Machine-learning estimates, not calculations

At the ML-HSE06 level, interstitial nickel complexed with the oxygen vacancy in monoclinic HfO2 (space group P21/c, #14) shows a binding energy of the complex for V_O²⁺ + Ni_i⁺ ⇌ (V_O–Ni_i)³⁺ (positive means attraction) of 0.02 eV.
According to surrogate HSE06, interstitial carbon complexed with molybdenum at the indium position in zinc blende InP (space group F-43m, #216) has a binding energy of the complex for Mo_In⁺ + C_i⁺ ⇌ (Mo_In–C_i)²⁺ (positive means attraction) of 0.75 eV.
According to ML-predicted HSE06, interstitial beryllium complexed with lithium at the boron position in cubic BAs has a binding energy of the complex for Li_B⁻ + Be_i⁰ ⇌ (Li_B–Be_i)⁻ (positive means attraction) of 0.49 eV.
At the surrogate HSE06 level, Ge on Ga's site next to interstitial N in β-Ga2O3 (space group C2/m) shows a binding energy of the complex for Ge_Ga⁺ + N_i⁻ ⇌ (Ge_Ga–N_i)⁰ (positive means attraction) of 0.63 eV.
At the estimated HSE06 level, hafnium at the zirconium position complexed with chlorine at the oxygen position in monoclinic ZrO2 (space group P21/c, #14) (remark: shallow levels aren't counted) shows a charge-state transition level (+/3+) referenced to the VBM of 0.53 eV.
According to estimated HSE06, B on Al's site next to Li on Al's site in theta-Al2O3 (space group C2/m) has a binding energy of the complex for B_Al⁰ + Li_Al⁰ ⇌ (B_Al–Li_Al)⁰ (positive means attraction) of 0.64 eV.
According to surrogate HSE06, B on Si's site next to C on N's site in β-Si3N4 (space group P63/m) (remark: shallow levels aren't counted) has a charge-state transition level (+/2+) referenced to the VBM of 0.11 eV.
According to ML-r2SCAN, manganese diffusing interstitially in zinc blende GaAs (net charge 0) has a migration barrier of 0.4 eV.
At the estimated HSE06 level, tungsten at the gallium position complexed with iodine at the nitrogen position in hexagonal GaN (remark: shallow levels aren't counted) shows a charge-state transition level (+/2+) referenced to the VBM of 2.73 eV.
According to ML-HSE06, interstitial carbon complexed with sulfur at the oxygen position in bixbyite In2O3 (remark: shallow levels aren't counted) has a charge-state transition level (2+/4+) referenced to the VBM of 1.75 eV.
According to ML-predicted HSE06, sodium at the hafnium position complexed with beryllium at the hafnium position in HfZrO4 (space group Pc, #7) (ordered alloy phase) (remark: shallow levels aren't counted) has a charge-state transition level (2−/−) referenced to the VBM of 1.61 eV.
According to ML-HSE06, scandium at the carbon position complexed with boron at the silicon position in 4H-SiC (space group P63mc, #186) has a binding energy of the complex for EF = Ev + Eg/2 (positive means attraction) of 1.85 eV.
At the estimated HSE06 level, Ag migration by the interstitial mechanism in Cu2O (space group Pn-3m) (cuprite, charge +1) shows a migration barrier of 0.26 eV.
According to surrogate HSE06, interstitial lithium complexed with germanium at the calcium position in fluorite CaF2 (remark: shallow levels aren't counted) has a charge-state transition level (+/3+) referenced to the VBM of 4.35 eV.
According to ML-estimated HSE06, Nb on Cd's site next to interstitial Be in zinc-blende CdTe (space group F-43m) has a binding energy of the complex for Nb_Cd⁰ + Be_i²⁺ + e⁻ ⇌ (Nb_Cd–Be_i)⁺ (positive means attraction) of 0.46 eV.
At the estimated HSE06 level, yttrium at the scandium position complexed with magnesium at the scandium position in cubic Sc2O3 (space group Ia-3, #206) shows a binding energy of the complex for EF = Ev + Eg/2 (positive means attraction) of 0.1 eV.
According to surrogate HSE06, interstitial oxygen complexed with zinc at the yttrium position in cubic Y2O3 (remark: shallow levels aren't counted) has a charge-state transition level (+/2+) referenced to the VBM of 0.54 eV.
According to ML-predicted HSE06, interstitial copper complexed with tin at the boron position in c-BN has a binding energy of the complex for neutral defects (positive means attraction) of 2.63 eV.
According to surrogate HSE06, Be on Al's site next to interstitial C in wurtzite AlN (space group P63mc) (remark: shallow levels aren't counted) has a charge-state transition level (−/0) under the CBM of 2.36 eV.
According to surrogate r2SCAN, diffusion of fluorine-site oxygen via fluorine vacancies in orthorhombic YF3 (doubly negative) has a migration barrier of 2.45 eV.
At the estimated HSE06 level, interstitial beryllium complexed with phosphorus at a substitutional site in diamond cubic Si (space group Fd-3m, #227) shows a binding energy of the complex for P_Si⁺ + Be_i⁰ ⇌ (P_Si–Be_i)⁺ (positive means attraction) of 0.28 eV.
At the ML-HSE06 level, diffusion of oxygen-site sulfur via oxygen vacancies in zircon-type HfSiO4 (doubly negative) shows a migration barrier of 4.56 eV.
According to estimated HSE06, zirconium at the gallium position complexed with beryllium at the gallium position in zinc blende GaP has a binding energy of the complex for EF = Ev + Eg/2 (positive means attraction) of 0.44 eV.
At the surrogate r2SCAN level, Zr migration by the interstitial mechanism in C (space group Fd-3m) (diamond-cubic, charge +1) shows a migration barrier of 2.37 eV.
At the ML-predicted HSE06 level, Ga migration by the interstitial mechanism in ZnSe (space group F-43m) (zinc-blende, charge +3) shows a migration barrier of 1.23 eV.
At the ML-HSE06 level, interstitial nickel complexed with niobium at the magnesium position in rock salt MgO shows a binding energy of the complex for Nb_Mg⁺ + Ni_i⁰ ⇌ (Nb_Mg–Ni_i)⁺ (positive means attraction) of 0.57 eV.
According to ML-HSE06, Mo migration by the vacancy mechanism in BeO (space group P63mc) (wurtzite, on Be's site, paired with a vacancy of Be, charge -2) has a migration barrier of 2.45 eV.
At the estimated HSE06 level, interstitial sodium complexed with indium at the lanthanum position in rhombohedral perovskite LaAlO3 (remark: shallow levels aren't counted) shows a charge-state transition level (+/2+) referenced to the VBM of 0.11 eV.